Task: estimate the ML-r2SCAN shifted to the HSE06 gap result for monoclinic V2InGaO8 (C2/m).
Answer: direct absorption at 589 nm 0.0 per μm